Calculated results with some random noise added

According to approximate HSE06, a single Ge atom replacing Y and one N atom in place of a host O atom side by side in C-type Y2O3 has a charge transition level (+1/0) below the conduction band minimum of 3.38 eV.